Q: What does ML-r²SCAN give for Nb₄Zr (C2/m)?
A: The elastic constant (C66) is 17.5 GPa.

Task: estimate the ML-HSE06 with spin–orbit coupling result for Zn₀.₁₈₇₅Cd₀.₅₆₂₅Mg₀.₂₅Te/HgCdTe (Hg fraction 0.4375) grown on CdS₀.₂₅Te₀.₇₅(001).
Answer: predicted second layer's gap 0.503 eV